A fitted model's guesses for real and hypothetical materials:

Compound & Functional & Remark & Static dielectric constant \\
\hline
glassy Ta25.2Hf5.5Al3.4O39.5N26.4 & ML-r2SCAN meta-GGA & a learned potential made the glass & 22.8 \\
glassy Sn21.7Zn12.4Zr3.4O62.5 & ML-r2SCAN meta-GGA & a learned potential made the glass & 15.4 \\
amorphous Nb54Ti32Ge14 oxide & ML-r2SCAN meta-GGA & a learned potential made the glass & 21.8 \\
glassy W20Al7.22P0.56O72.22 & ML-r2SCAN meta-GGA & a learned potential made the glass & 8.1 \\